Estimated by a model fitted to DFT

hexagonal boron nitride, Nb–vacancy complex (Nb_{B}–V_{B}); ML-HSE06 (remark: shallow levels aren't counted); E(3-/2-) - E_VBM: 5.42 eV
hexagonal gallium nitride, Re–vacancy complex (Re_{Ga}–V_{Ga}); ML-estimated HSE06 (remark: shallow levels aren't counted); E(2+/3+) - E_VBM: 0.18 eV
tetragonal germania, Ca–vacancy complex (Ca_{Ge}–V_{O}); surrogate HSE06; pair binding energy for (Ca_{Ge}-V_{O}) (q = +1) formed from Ca_{Ge} (q = -1) + V_{O} (q = +2) (positive means attraction): 1.92 eV
CuAu-I ordered InGaAs2 in P-4m2, C–Ge complex (C_{As}–Ge_{In}), atomically ordered alloy; surrogate HSE06; pair binding energy for (C_{As}-Ge_{In}) (q = 0) formed from C_{As} (q = -1) + Ge_{In} (q = +1) (positive means attraction): 0.26 eV
monoclinic HfO2 in P21/c, Al on Hf's site next to Cu on Hf's site; ML-HSE06; pair binding energy for (Al_{Hf}-Cu_{Hf}) (q = +1) formed from Al_{Hf} (q = 0) + Cu_{Hf} (q = +1) (positive means attraction): 1.17 eV
zinc-blende gallium phosphide, N–Sc complex (N_{P}–Sc_{Ga}); ML-predicted HSE06; pair binding energy for neutral pair from neutral constituents (positive means attraction): 0.47 eV
wurtzite zinc oxide, Mo–Cu complex (Mo_{Zn}–Cu_{i}); surrogate HSE06; pair binding energy for Fermi energy at mid-gap (positive means attraction): -0.91 eV
silicon-I, Ag–Sb complex (Ag_{Si}–Sb_{Si}); ML-predicted HSE06 (remark: shallow levels aren't counted); E(0/+) - E_VBM: 0.35 eV
HZO in Pc, I–Sr complex (I_{O}–Sr_{Hf}), atomically ordered alloy; ML-estimated HSE06; pair binding energy for (I_{O}-Sr_{Hf}) (q = -1) formed from I_{O} (q = +1) + Sr_{Hf} (q = -2) (positive means attraction): 0.86 eV
monoclinic gallium(III) oxide, Mo–P complex (Mo_{Ga}–P_{O}); ML-HSE06; pair binding energy for (Mo_{Ga}-P_{O}) (q = 0) formed from Mo_{Ga} (q = +1) + P_{O} (q = -1) (positive means attraction): 0.93 eV
4H-silicon carbide in P63mc, B–Sb complex (B_{Si}–Sb_{C}); ML-predicted HSE06; pair binding energy for (B_{Si}-Sb_{C}) (q = +1) formed from B_{Si} (q = 0) + Sb_{C} (q = +1) (positive means attraction): 2.26 eV
zinc-blende SiGe, Sn–Fe complex (Sn_{Ge}–Fe_{i}), atomically ordered alloy; ML-predicted HSE06; pair binding energy for neutral pair from neutral constituents (positive means attraction): 0.07 eV
bixbyite indium(III) oxide in Ia-3, Ga–Na complex (Ga_{In}–Na_{i}); estimated HSE06; pair binding energy for Fermi energy at mid-gap (positive means attraction): 0.23 eV
tetragonal tin monoxide in P4/nmm, migration of the As interstitial, charge state -1; ML-predicted HSE06; migration barrier: 0.84 eV
alpha-calcium fluoride, Sn–Co complex (Sn_{Ca}–Co_{i}); surrogate HSE06; pair binding energy for (Sn_{Ca}-Co_{i}) (q = -1) formed from Sn_{Ca} (q = -1) + Co_{i} (q = 0) (positive means attraction): 1.35 eV
InGaZnO4 in P2/m, interstitial O next to interstitial vanadium (V, which isn't a vacancy), an ordered alloy; surrogate HSE06; pair binding energy for (O_{i}-vanadium_{i}) (q = +3) formed from O_{i} (q = 0) + vanadium_{i} (q = +3) (positive means attraction): 0.45 eV
monoclinic ZrO2 in P21/c, In on Zr's site next to Si on Zr's site; surrogate HSE06; pair binding energy for (In_{Zr}-Si_{Zr}) (q = -3) formed from In_{Zr} (q = -1) + Si_{Zr} (q = -2) (positive means attraction): -0.1 eV
copper(I) oxide in Pn-3m, Mo–Si complex (Mo_{Cu}–Si_{O}); ML-predicted HSE06 (remark: shallow levels aren't counted); E(0/+) - E_VBM: 1.63 eV
alpha-aluminum oxide in R-3c, Li–N complex (Li_{i}–N_{i}); estimated HSE06 (remark: shallow levels aren't counted); E_CBM - E(3+/4+): 8.02 eV
zinc-blende ZnTe in F-43m, migration of the S interstitial, charge state 0; ML-estimated HSE06; migration barrier: 0.64 eV
rock-salt magnesium oxide, Ga–P complex (Ga_{O}–P_{O}); ML-HSE06; pair binding energy for Fermi energy at mid-gap (positive means attraction): 2.14 eV
diamond (carbon), C–Mn complex (C_{i}–Mn_{i}); ML-estimated HSE06; pair binding energy for (C_{i}-Mn_{i}) (q = -1) formed from C_{i} (q = -1) + Mn_{i} (q = 0) (positive means attraction): 5.69 eV
wurtzite aluminum nitride in P63mc, Ga–Zn complex (Ga_{N}–Zn_{Al}); ML-HSE06 (remark: shallow levels aren't counted); E_CBM - E(0/+): 3.37 eV
2H-MoS2 in P63/mmc, C on S's site next to Ca on Mo's site; estimated HSE06; pair binding energy for (C_{S}-Ca_{Mo}) (q = 0) formed from C_{S} (q = 0) + Ca_{Mo} (q = 0) (positive means attraction): 1.43 eV